Hg3Ti8Ca2C12N30(102) surface (space group No. 62) by ML-r2SCAN+rVV10 => E_surf 0.80 J/m^2